crystal & symmetry & system & method & remark & result \\
\hline
potassium silver indium bromide (K2AgInBr4) & P2/m & - & ML-r2SCAN+rVV10 & - & me* 0.50 m_e \\
manganese iron germanide (Mn3Fe3Ge8) & Amm2 & - & ML-DFT (r2SCAN) & - & bulk resistivity at room temperature 99 micro-ohm cm \\
rubidium lead plutonium bromide (RbPb2PuBr8) & P2/m & - & ML-r2SCAN+rVV10 & - & me* 25.3 m_e \\
intermetallic TiV2Al & I4/mmm & single V ↔ Al site swap, charge: 0 & ML-DFT (r2SCAN) & - & E_f (close antisite pair) 0.64 eV \\
cobalt-iron-silicon-boron amorphous alloy (65 at.% Co, 23 at.% Fe, 5 at.% Si and 7 at.% B) & - & - & ML-DFT (r2SCAN) & a learned potential made the glass & density 8.17 g/cm3 \\
monolayer InSe on VS2 & - & - & ML-r2SCAN+rVV10 & - & unrelaxed W_sep 0.25 J m⁻² \\
HfOs on ZnSe(001) & - & - & ML-r2SCAN with HSE06 band edges & this method failed a lab check & Schottky barrier Φn 0.97 eV \\
CrP2/diamond (111) interface & - & - & ML-r2SCAN with HSE06 band edges & this method failed a lab check & Schottky barrier Φn 4.09 eV \\
YNiO3 (yttrium nickelate) & Pnma & (121) face & ML-DFT (r2SCAN) & - & ionisation energy 6.11 eV \\
Er3Fe2Ga3O12 & P21/c & - & ML-r2SCAN+U & - & modulus of rigidity (G) 83 GPa \\
amorphous Co45B39Fe13Ta3 & - & - & ML-DFT (r2SCAN) & a learned potential made the glass & density 8.12 g/cm3 \\
yttrium scandium oxide (YSc3O6) & P21/m & S_O & ML-hybrid DFT (HSE06) & further charges may be stable & (0/+) defect level above the top of the valence band 1.07 eV \\
I4/mcm Ta2Ni(101) on R-3m KBiS2(10-14), fit 2 & - & - & ML-r2SCAN+rVV10 with HSE06 band edges & this method failed a lab check & Schottky barrier Φn -0.12 eV \\
C14H17N3O4 & P-1 & (100) surface & ML-r2SCAN+rVV10 & - & ionisation energy 5.28 eV \\
calcium cadmium bromide (Ca2CdBr6) & C2/m & - & ML-hybrid DFT (HSE06) & - & estimated band gap 4.54 eV \\
HoAs (100) (Fm-3m) grown on Nd (0001) (P63/mmc) & - & - & ML-r2SCAN+rVV10 & this method failed a lab check & W_sep 1.74 J m⁻² \\
Mo2C (101) (Pbcn) grown on CuTe (001) (Pmmn) & - & - & ML-r2SCAN+rVV10 & this method failed a lab check & W_sep 1.86 J m⁻² \\
a-ZrO2 with a La3Mg overlayer & - & - & ML-DFT (r2SCAN) & a learned potential made the glass & rigid work of separation 3.57 J m⁻² \\
thallium barium fluoride (Tl2Ba5F12) & R-3m & (01-12) face & ML-r2SCAN+rVV10 & - & ionisation energy 5.57 eV \\
Sc2Ni3Si5 & Ibam & - & ML-DFT (r2SCAN) & - & estimated band gap 0.00 eV \\
GaAs/Al0.625Ga0.375As0.5P0.5 on GaAs(110) & - & - & ML-HSE06+SOC & this method failed a lab check & band offset VBM(GaAs) − VBM(Al0.625Ga0.375As0.5P0.5) 0.53 eV \\
RuRhZn6 & Fm-3m & - & ML-DFT (r2SCAN) & - & modulus of rigidity (G) 54 GPa \\
TiIr12CO2 & C2 & - & ML-DFT (r2SCAN) & - & modulus of rigidity (G) 161 GPa \\
cesium protactinium oxide (CsPaO3) & Pm-3m & - & ML-DFT (r2SCAN) & - & optical dielectric constant 4.48 \\
Ba on InAlP2(001) & - & - & ML-r2SCAN with HSE06 band edges & this method failed a lab check & Schottky barrier Φn 0.94 eV \\
MgZrPt2Zn2 & P-3m1 & - & ML-DFT (r2SCAN) & - & estimated band gap 0.00 eV \\
Ge(SeO3)2 & Pa-3 & Tb on Ge's site & ML-DD-RSH-CAM & further charges may be stable; 4f levels left out & (0/+) defect level above the top of the valence band 1.47 eV \\
Se8H8Br2N2O3 & Cc & - & ML-r2SCAN+rVV10 & - & me* 1.91 m_e \\
BaAg6Sb2 & P4/mmm & - & ML-DFT (r2SCAN) & - & bulk resistivity at room temperature 23.9 micro-ohm cm \\
bismuth oxide (Bi16O25) & I-42m & - & ML-hybrid DFT (HSE06) & - & estimated band gap 0.50 eV \\
intermetallic Nb3OsIr & P3m1 & - & ML-DFT (PBEsol) & - & bulk modulus 264 GPa \\
Zr5Te4/CdS (10-10) interface & - & - & ML-r2SCAN with HSE06 band edges & this method failed a lab check & Schottky barrier Φn 0.01 eV \\